Estimates, from a fitted model

Each compound, then its ML-estimated hardness [gigapascals]
MoTiC2 | 26.1
Ga2TiO4F2 (space group Pnma, No. 62) | 8.2
MnPt5Si2 | 5.2
ZnPdO3 | 8.9
LiP2S6Sc | 2.16
Ti0.61Nb0.39C | 31.6
CrPd5 | 1.64
Mg2Ge0.44Si0.56 | 5.2
S3.79Zr1.21Sn3 | 1.60
Re0.8Ir0.2 | 7.7
CWPt | 15.5
Sr6C5 | 2.56
Ti0.52Ge0.48 | 9.0
W2Ge | 9.1
Ta2CO7 | 7.2
KHoO3 | 4.27